Machine-learning estimates, not calculations

Compound; Space group; Case; Theory; Remark; Result
hexagonal gallium nitride; -; Y-In pair (Y_Ga–In_Ga); ML-estimated HSE06 hybrid DFT; -; E_b (positive if bound) for neutral defects -0.05 eV
alpha-Al2O3; R-3c; Si on Al's site next to Sn on Al's site; ML-estimated HSE06 hybrid DFT; -; E_b (positive if bound) for (Si_Al–Sn_Al)^{-2} from Si_Al^{-1} + Sn_Al^{-1} 1 eV
bixbyite indium(III) oxide; -; S-La pair (S_O–La_In); ML-estimated HSE06 hybrid DFT; -; E_b (positive if bound) for Fermi level at the host's own trapped hole's level 0.07 eV
2H-tungsten disulfide; -; Zr-Ta pair (Zr_W–Ta_W); ML-predicted HSE06 hybrid DFT; shallow levels aren't counted; double acceptor level (−1/−2) above E_v 0.67 eV
alpha-quartz germania; P3121, #152; interstitial vanadium atom paired with Hf on the Ge site; ML-HSE06 hybrid DFT; -; E_b (positive if bound) for Fermi level at the host's own trapped hole's level 0.1 eV
m-hafnia; -; Si-C pair (Si_Hf–C_Hf); ML-estimated HSE06 hybrid DFT; -; E_b (positive if bound) for (C_Hf–Si_Hf)^{+4} from C_Hf^{+3} + Si_Hf^{+1} 0.92 eV
cubic diamond (carbon); -; O-As pair (O_i–As_C); ML-HSE06 hybrid DFT; shallow levels aren't counted; transition level (+1/−1) below E_c 2.61 eV
hexagonal lanthana; -; interstitial Co diffusion, 3+ charge state; estimated HSE06 hybrid DFT; -; migration barrier 1.37 eV